Values estimated by a neural network for materials that may not exist

According to ML-r2SCAN, BaBiLiS3 in Pnma has a mean lattice thermal conductivity with one isotope of each element at 300 K by the Boltzmann equation in r2SCAN of 1.31 W/(m K).

According to ML-r2SCAN+rVV10, Sr2ZnAs2 in Cmc21 (at 300 K) has an isotopically pure lattice thermal conductivity of 1.86 W/(m K).

At the ML-r2SCAN+rVV10 level, Sr2Ga2Ag6Bi2Te13 in P21/m (at 300 K) shows an isotopically pure lattice thermal conductivity of 0.35 W/(m K).

According to ML-r2SCAN, Lu2(CN2)3 in R-3c has a mean lattice thermal conductivity with one isotope of each element at 300 K by the Boltzmann equation in r2SCAN of 3.4 W/(m K).

At the ML-r2SCAN level, MgAs6O16 in Cm (temperature: 300) shows a mean lattice thermal conductivity with one isotope of each element at 300 K by the Boltzmann equation in r2SCAN of 7.8 W/(m K).

According to ML-r2SCAN, Cs6Rb2TiSnO8 in P21 (temperature: 300) has a mean lattice thermal conductivity with one isotope of each element at 300 K by the Boltzmann equation in r2SCAN of 0.44 W/(m K).

According to ML-r2SCAN, La3MnBS7 in P63 (at 300 K) has an isotopically pure lattice thermal conductivity of 1.90 W/(m K).

According to ML-r2SCAN+rVV10, Cd2ZnS3 in Cc has a mean lattice thermal conductivity with one isotope of each element at 300 K by the Boltzmann equation in r2SCAN of 7.5 W/(m K).

According to ML-r2SCAN+rVV10, CaYV3AgSe6 in P4 (at 300 K) has an isotopically pure lattice thermal conductivity of 1.44 W/(m K).

At the ML-r2SCAN level, Yb2O2S in P-3m1 (at 300 K) shows an isotopically pure lattice thermal conductivity of 15.8 W/(m K).

At the ML-r2SCAN+rVV10 level, ordered CdTe0.75S0.25 in P-43m shows a mean lattice thermal conductivity with one isotope of each element at 300 K by the Boltzmann equation in r2SCAN of 3.4 W/(m K).

According to ML-r2SCAN+rVV10, ordered Cd0.5Zn0.5Se0.5S0.5 in R3m has a mean lattice thermal conductivity with one isotope of each element at 300 K by the Boltzmann equation in r2SCAN of 8.2 W/(m K).